LaRhFeGaSn (space group P4/nmm, No. 129) by ML-r2SCAN => absorption of a small sphere in water (400 to 700 nm) 18.1 μm²/μm³
Sc₃RhPt₂ (space group Cmmm, No. 65) by ML-r2SCAN => absorption of a small sphere in water (400 to 700 nm) 29.2 μm²/μm³
Ir2V6Pt (space group C2/m) by ML-r2SCAN => absorption of a small sphere in water (400 to 700 nm) 9.2 μm²/μm³
Tb₂Co₅Si₂RhAu₂ (space group Pnma, No. 62) by ML-r2SCAN => absorption of a small sphere in water (400 to 700 nm) 16.3 μm²/μm³